Machine-learning estimates, not calculations

With estimated HSE, we obtain for iron replacing aluminum adjacent to zirconium replacing aluminum (Fe(Al)–Zr(Al)) in w-AlN (remark: shallow levels aren't counted) an acceptor ionization energy (0/−) of 4.84 eV.

With estimated HSE, we obtain for antisite calcium on the fluorine sublattice adjacent to sulfur replacing fluorine (Ca(F)–S(F)) in CaF2 in Fm-3m an Eb (positive = bound) for Ca(F)^{4+} + S(F)^{3+} ⇌ (Ca(F)–S(F))^{7+} of -0.42 eV.